| crystal | space group | system | theory | remark | transition level above valence band (+1/0) [eV] |
|---|---|---|---|---|---|
| MgAl2O4 | P4122 | Si on Al's site | ML-hybrid DFT (HSE06) | further charges may be stable | 6.68 |
| orthorhombic Li2(OH)I | Pnma, orthorhombic | vanadium-for-Li substitution | ML-hybrid DFT (HSE06) | further charges may be stable | 4.11 |
| monoclinic Mg2HfO4 | C2/m, monoclinic | Eu_Mg defect | ML-r²SCAN with HSE06 band edges | further charges may be stable | 3.41 |
| rhombohedral Sc2(HfN2)3 | R-3c, rhombohedral | S_N defect | ML-r²SCAN with HSE06 band edges | further charges may be stable | 2.12 |
| trigonal AlSiO3 | P-31m, trigonal | Cl_O defect | ML-hybrid DFT (HSE06) | further charges may be stable | 4.58 |
| brownmillerite Ca2Al2O5 | - | Si_Al defect | ML-r²SCAN with HSE06 band edges | further charges may be stable | 4.77 |
| monoclinic Ba4Sr2InGa2Si3P3 | P21, monoclinic | Si_P defect | ML-r²SCAN+rVV10 with HSE06 band edges | further charges may be stable | 0.09 |
| trigonal AgScP2Se6 | P-31c, trigonal | N_Se defect | ML-hybrid DFT (HSE06) | further charges may be stable | 0.06 |
| SrGaTaO5 | C2/c | Nb on Ta's site | ML-r²SCAN with HSE06 band edges | further charges may be stable | 1.04 |
| monoclinic Rb2CeSc2S6 | C2/m, monoclinic | Cl_S defect | ML-r²SCAN with HSE06 band edges | further charges may be stable | 1.75 |
| hexagonal SrBiO2Cl | P-6, hexagonal | Cl_O defect | ML-r²SCAN with HSE06 band edges | further charges may be stable | 3.37 |
| La2Zr2O7 pyrochlore | - | Hf_La defect | ML-hybrid DFT (HSE06) | further charges may be stable | 4.83 |
| tetragonal NdOCl | P4/nmm, tetragonal | Se_Cl defect | ML-r²SCAN with HSE06 band edges | further charges may be stable; 4f levels left out | 1.65 |
| orthorhombic Sr2ScGaS5 | Cmc21, orthorhombic | Mg_Sc defect | ML-r²SCAN with HSE06 band edges | further charges may be stable | 0.46 |
| SrV2TeO8 | P21/c | V on Te's site | ML-hybrid DFT (HSE06) | further charges may be stable | 1.28 |
| rhombohedral BaYScZrO6 | R3, rhombohedral | V_O defect | ML-DD-RSH-CAM | further charges may be stable | 5.17 |
| tetragonal ordered ZnTe0.5Se0.5 | P-4m2, tetragonal | Tb_Zn defect | ML-hybrid DFT (HSE06) | further charges may be stable; 4f levels left out | 1.96 |
| monoclinic CsOH·3H2O | P21/c, monoclinic | Sr_Cs defect | ML-DD-RSH-CAM | further charges may be stable | 8.59 |
| tetragonal CuGa2AsSe2 | I-4m2, tetragonal | Mg_Cu defect | ML-hybrid DFT (HSE06) | further charges may be stable | 0.88 |
| half-Heusler HoAuSn | - | Se_Sn defect | ML-hybrid DFT (HSE06) | further charges may be stable; 4f levels left out | 0.17 |
| rhombohedral CdAl4Sb4Se | R3m, rhombohedral | V_Sb defect | ML-DD-RSH-CAM | further charges may be stable | 0.77 |
| sulvanite-type Cu3TaTe4 | - | H_i defect | ML-r²SCAN+rVV10 with HSE06 band edges | further charges may be stable | 0.53 |
| rhombohedral ZnTiO3 | R-3, rhombohedral | F_O defect | ML-hybrid DFT (HSE06) | further charges may be stable | 3.90 |
| cubic Mg2Sn | Fm-3m, cubic | V_Sn defect | ML-r²SCAN with HSE06 band edges | further charges may be stable | 0.23 |